Surrogate-model predictions

Crystal & Symmetry & System & Theory & Binding energy ((Ba_Y-Zr_Y)^{••} from Ba_Y^{•} + Zr_Y^{•}, positive = bound) [eV] \\
\hline
cubic Y2O3 & Ia-3 & Ba on Y's site next to Zr on Y's site & estimated HSE06 & 0.1 \\